Machine-learning estimates for possibly hypothetical materials

Calculations on SiC(111)B (F-43m) on top of LaYO₃(110) with ML-r2SCAN+rVV10 with HSE06 band edges yield a valence offset (film less substrate) of 2.2 eV. Calculations on Fm-3m ScN(100) on P3121 AlAsO4(10-12), fit 2 with ML-r2SCAN+rVV10 with HSE06 band edges yield a valence offset (film less substrate) of 3.5 eV. With ML-DFT (r2SCAN), we obtain for ScBi₂AuO₆ (R-3) an electron effective mass of 1.2 m_e. Calculations on In2GaAlO6 (Pna21) (at 300 K) with ML-DFT (r2SCAN) yield an isotopically pure lattice thermal conductivity of 4 W/(m K). With ML-hybrid DFT (HSE06), we obtain for Rb₇Hf₄O₁₃(O₂)₂ (P2₁/c) an estimated band gap of 3.4 eV. Calculations on LiBaP (Pnna) (temperature: 300) with ML-r2SCAN+rVV10 yield a mean lattice thermal conductivity with one isotope of each element at 300 K by the Boltzmann equation in r2SCAN of 2.2 W/(m K). Calculations on the (101) MgCrF surface (Ima2) with ML-DFT (r2SCAN) yield a surface energy of 0.7 J/m2. With ML-DFT (r2SCAN), we obtain for a single silicon impurity atom in Sn (I4₁/amd) a heat of solution from its element of 0.9 eV. Calculations on a N-on-O substitution in BaLa₂O₄ (Fd-3m) (under the most favorable growth conditions for the defect) with ML-r2SCAN with HSE06 band edges (remark: further charges may be stable) yield a formation energy with Fermi level in mid gap of 1.6 eV. Calculations on the Ge₁₋ₓSnₓ (x = 0.03125)–AlAs₁₋ₓPₓ (x = 0.0625) heterointerface, (001) orientation, at the in-plane lattice constant of AlAs₀.₅₆₂₅P₀.₄₃₇₅ with ML-HSE06 + spin-orbit coupling (remark: this method failed a lab check) yield an electron barrier from the first layer into the second of -0.2 eV. With ML-DFT (r2SCAN), we obtain for a single vanadium impurity atom in Mn (Fm-3m) a heat of solution from its element of -0.3 eV. With ML-DFT (r2SCAN), we obtain for Al₂O₃ with a Pb₃Zr overlayer, interfacial oxygen 7 nm⁻² (remark: a learned potential made the glass; this method failed a lab check) an effective work function of 4.7 eV. Calculations on the (100) Cs₃GeBr₅ surface (P4/mbm) with ML-r2SCAN+rVV10 yield an ionization potential of 5.2 eV. Calculations on the (010) Zr₃Se surface (Cmcm) with ML-DFT (r2SCAN) yield a surface energy of 1.4 J/m2. Calculations on the (101) TiAl₂Si surface (Cmcm) with ML-DFT (r2SCAN) yield a work function of 4.3 eV. With ML-DD-RSH-CAM, we obtain for C on O's site in BaMgTe2O7 (Ama2) (remark: further charges may be stable) a transition level above valence band (+1/0) of 3.6 eV. Calculations on Nb₂O₅-ZrO₂-SiO₂ glass (22.2 mol% ZrO₂ and 19 mol% SiO₂, balance Nb₂O₅) with ML-r2SCAN with HSE06's shift (remark: a learned potential made the glass; this method failed a lab check) yield an estimated Tauc gap of 4.3 eV. Calculations on Hf8BSb3N7 (R-3) with ML-DFT (r2SCAN) yield a mean linear thermal expansion at 300 K of 7 ppm/K. Calculations on NiCd₂F₆ (P-31m) with ML-r2SCAN+U yield a hole mass of 7 m_e. With ML-r2SCAN with HSE06's shift, we obtain for Si₀.₆₉Ca₀.₁₇Al₀.₁₄OxNy glass (N/(N+O) = 0.18) (remark: a learned potential made the glass; this method failed a lab check) an estimated Tauc gap of 5.9 eV. With ML-DFT (r2SCAN), we obtain for the (221) surface of TiIn (Pm-3m) a work function of 4.1 eV. Calculations on O diffusion via vacancies in Sr₃Sc₂O₅S (P-6m2) (ion charge: -2, path: the easiest) with ML-HSE06 on a learned potential's paths yield a migration barrier of 0.7 eV. Calculations on the (100) Mg₃ZrSn surface (Cmcm) with ML-DFT (r2SCAN) yield a surface energy of 1.0 J/m2. With ML-r2SCAN+rVV10 with HSE06 band edges, we obtain for Ia-3 Sc2O3(110) on I-42d CuInSe2(110) a valence offset (film less substrate) of -2.5 eV. Calculations on Ni diffusion via vacancies in Mg₇Ni₃O₁₀ (Fdd2) (ion charge: 2, path: the easiest) with ML-r2SCAN on a learned potential's paths yield a migration barrier of 2.1 eV. With ML-DFT (r2SCAN), we obtain for a neutral Cu vacancy in Y2RuCuIr (P4/mmm) (Cu-rich) a formation energy of 0.8 eV. Calculations on K₂PbSe₂ (P2₁/c) with ML-hybrid DFT (HSE06) yield an estimated band gap of 2.0 eV. With an ML model of a dielectric-dependent hybrid + spin-orbit coupling, we obtain for the SrGeO₃–CaTiO₃ heterointerface, (001) orientation, at the in-plane lattice constant of SrTiO₃ (remark: this method failed a lab check) a hole barrier from the first layer into the second of 0.0 eV. With ML-r2SCAN+rVV10, we obtain for the (012) surface of KCdInSbAs (Pnma) a surface energy of 0.5 J/m2. With ML-DFT (r2SCAN), we obtain for Ca in Cu at 700 K a free energy of segregation to grain boundaries of -1.3 eV. Calculations on LaPd5 on 6H-SiC(0001) with ML-r2SCAN with HSE06 band edges (remark: this method failed a lab check) yield an electron barrier of 1.2 eV. Calculations on Y₄NMn₂Se (P2/m) with ML-DFT (r2SCAN) yield a bulk modulus of 70 GPa.